Properties predicted by machine learning:

Compound  Symmetry  Method  ΔE(VB1–VB2) [eV]
Mg9CdO10  C2/m, monoclinic  ML-r2SCAN meta-GGA  0.129